C18H17F3Cu2 (P-1) was studied in ML-r2SCAN+rVV10, where its formation energy per atom equals -0.16 eV/atom.
Within ML-r2SCAN+rVV10, amorphous Si27As14Se59 (remark: a learned potential made the glass) is found to have an E_form of -0.30 eV/atom.
Ca14Sc2MnGa15Ru14 (C2/c) was studied in ML-DFT (LDA), where its formation energy per atom equals -0.37 eV/atom.
MgGe3Br8 (P4_22_12, tetragonal) was studied in ML-r2SCAN and r2SCAN+rVV10, where its static relative permittivity equals 21.3.
Within ML-DFT-r2SCAN, MgBeBN (P-3m1, trigonal) is found to have a predicted energy gap of 0.00 eV.
Within ML-DFT-r2SCAN, La2V2N5 (P1, triclinic) is found to have a predicted energy gap of 0.17 eV.
Boron vacancy hopping in manganese tetraboride (MnB4) (Pnnm, orthorhombic) (path: the easiest) was studied in ML-r2SCAN on a learned potential's paths, where its migration barrier equals 1.15 eV.
TiP3H18C18N8(10-1) surface (P2_1, monoclinic) was studied in ML-DFT-r2SCAN, where its E_ads(Cl) from r2SCAN equals -0.79 eV.
NbCoRu2 (P4/mmm) was studied in ML-DFT-r2SCAN, where its bulk elastic modulus equals 249 GPa.
Ge16H26F2N2O16 (P-1, triclinic) was studied in ML-r2SCAN+rVV10, where its effective mass of electrons equals 1.79 mₑ.
Substitutional chlorine on the sulfur site in Cd2ZnS3 (Cc, monoclinic) was studied in an ML model of the study of a defect (r2SCAN+rVV10, against HSE06's band edges, with one trapped carrier's self-interaction removed) (remark: further charges may be stable), where its defect formation energy (DFE) with EF at the center of the band gap, under defect-favoring growth conditions equals -0.10 eV.
Ni2Pt3 (P4/m) was studied in ML-DFT-r2SCAN, where its electrical resistivity at 300 K equals 9.1 uOhm cm.
The (0001) surface of Mg2Co4FeSi (R-3m) was studied in ML-DFT-r2SCAN, where its work function Φ equals 3.62 eV.
Within ML-DFT-r2SCAN, Sn in Au at 700 K is found to have a free energy of solute segregation to grain boundaries of -0.32 eV.
Within ML-r2SCAN+rVV10, Ge2SiS3 (Immm, orthorhombic) is found to have a modulus of elasticity in shear of 46.9 GPa.
HfTiSi (P4/nmm) was studied in ML-DFT-r2SCAN, where its modulus of elasticity in shear equals 80 GPa.